ML-DFT-r2SCAN gives Ir2NiRh (C2/m) a formation energy of 0.0 eV per atom. ML-r2SCAN+rVV10 predicts that Sn2TeSe3 (C2) (temperature: 300) has a mean lattice thermal conductivity with one isotope of each element at 300 K by the Boltzmann equation in r2SCAN of 1.9 W/(m K). ML-DFT-HSE06 gives Zr20H14O4 (P1) a predicted band gap of 0.0 eV. ML-r2SCAN+rVV10 with HSE06 band edges predicts that the P-3m1 Cs2PtC2(10-10)/Fm-3m NaBr(110) interface, fit 2 has a valence offset (film less substrate) of 4.6 eV. ML-r2SCAN+rVV10 predicts that the (100) surface of Cs2Ge2Se3 (P213) has an ionization energy of 3.9 eV. ML-DFT-r2SCAN gives Ru2(SeO3)3 (P21/c) (at 300 K) an isotopically pure lattice thermal conductivity of 6 W/(m K). ML-HSE06 + SOC gives InAlP (25% In)/GaAsP (43.75% P), strained to GaAs (001) (remark: this method failed a lab check) an electron barrier from the first layer into the second of 0.3 eV. ML-r2SCAN+rVV10 gives a TaSe2 contact to 1L ZrNCl a unrelaxed work of separation of 0.2 J/m². ML-DFT-r2SCAN predicts that F2FrH4N (P-1) has a static dielectric constant of 7. ML-r2SCAN+rVV10 predicts that the (023) surface of AsBiNa2Se4 (Cmcm) has a surface energy of 0.4 J/m². ML-r2SCAN+rVV10 with HSE06 band edges predicts that a P63/mmc Tc(0001) contact to F-43m AlSb(100) (remark: this method failed a lab check) has an electron barrier of 1.1 eV. ML-r2SCAN+rVV10 gives Ba3ScSbTeS3 (P-3) a shear modulus of 21 GPa.